These calculated values have been blurred a little, so none is exact

[approximate HSE06] wurtzite GaN, C substituting for N next to one C atom in place of a host N atom (remark: C_N–C_N(+4) may not be converged; the host may rearrange around C_N–C_N(+4); the host may rearrange around C_N(+3)): binding energy (positive if they attract) (C_N(+1) + C_N(+3) → C_N–C_N(+4)) = 2.72 eV